The numbers that follow are not calculations or measurements: all are machine-learned estimates of what the specified method would give. Some random noise has been added.

Going by ML-estimated r2SCAN, the segregation energy per dopant atom for an interstitial Nb atom at the boundary between Si(001) and a film of amorphous Ga0.7La0.3O1.5 (remark: an idealized interface; a learned potential made the glass) should be about 0.2 eV.
Checked the ML-estimated HSE06 binding energy (drop in energy from two distant neutral defects to one neutral pair) for Au at a site normally held by B with the Cl_i defect as its nearest neighbour in zinc-blende BAs and got about 0.8 eV.
Next is the Ag(111)/orthorhombic perovskite-type LaGaO3(010) stack with C at a dose of 8.8e14 cm^-2 between the layers (remark: this method failed a lab check: a work of adhesion's change between two substrates), where ML-estimated r2SCAN+rVV10 puts the relaxed interfacial work of separation at 0.4 J/m2.
With exchange and correlation described by ML-estimated r2SCAN+rVV10, the impurity-modified work of separation for Y(0001) on ε-TaN-type TaN(10-11) with 1.0e15 F atoms per square centimetre between them (remark: this method has passed no lab check, and failed one on pairs that react) is about 2.2 J/m2.
Evaluating the segregation energy (dopant energy at the best interface site minus that inside the semiconductor) for an extra Na atom between lattice sites at the plane of contact between V3Ir and Ge(001) (remark: an idealized interface) with ML-estimated r2SCAN gives about -1.5 eV.
In ML-estimated HSE06, the pair binding energy associated with N substituting for Si in the first coordination shell of the Br-on-Ge substitution in SiGe, ordered as zinc blende (the real alloy is random) (remark: all defects neutral) is about 2.4 eV.
The ML-estimated HSE06 result for the pair stabilization energy (energy saved by combining two neutral defects into a neutral complex) of a pair of adjacent defects in SiGe comprising substitutional Ni on the Ge site and a single Cr atom replacing Si is about 0.8 eV.
Checked the ML-estimated r2SCAN segregation energy (negative when the best interface site is more stable than a site inside the semiconductor) for the Ta interstitial placed at the Ni3Ge-on-Si(111) interface (remark: an idealized interface) and got -1.32 eV.
Applied to the Ni_i defect at the interface of TiC (rock salt) on Ge(111) (remark: an idealized interface), ML-estimated r2SCAN gives the interfacial dopant segregation energy as -1.3 eV.
ML-estimated HSE06 | a complex of one H atom in place of a host Te atom and the F_i defect at nearest-neighbour separation in ZnTe (F-43m) | binding energy (cost of moving the two defects far apart, all species neutral) | 2.11 eV
In the case of the W(110)/TiN(110) (rock salt structure) stack with 5.9e14 atoms/cm² of O between the layers (remark: this method has passed no lab check, and failed one on pairs that react), the separation energy per unit area (after relaxation, impurity kept on the side that minimizes the energy) from ML-estimated r2SCAN+rVV10 is 1.5 J/m².
For one Ni atom in an interstitial position bound to a single Sn3V defect in silicon, we find the ML-estimated HSE06 interstitial detachment energy (cost of moving the added interstitial far from the cluster, all species neutral) to be about 1.7 eV.
ML-estimated r2SCAN puts the interfacial dopant segregation energy for a substitutional Sb atom in the interfacial region of HfSi2/Ge(110) (remark: an idealized interface) at -1.4 eV.
If ML-estimated r2SCAN is used for an overlayer of Pd(111) on α-cristobalite-type SiO2(101) with Cl at 0.42 monolayer coverage at the buried interface (remark: not checked against measurements), the resulting relaxed work of separation is about 0.1 J/m².
Result for substitutional P on the Si site sitting between the amorphous In0.9P0.1O1.6 film and the Si(001) surface (remark: an idealized interface; a learned potential made the glass), ML-estimated r2SCAN level, interface segregation energy (lowest-energy interface site minus semiconductor bulk site): -1.2 eV.
System: an interstitial Co atom at the buried interface of amorphous TaYO4-covered Si(001) (remark: an idealized interface; a learned potential made the glass); functional: ML-estimated r2SCAN; best-site segregation energy (interface minus semiconductor interior): about 0.1 eV.
Density functional theory with ML-estimated HSE06 puts the overall binding energy for the B2N2V complex in germanium (remark: all defects neutral) at 3.9 eV.
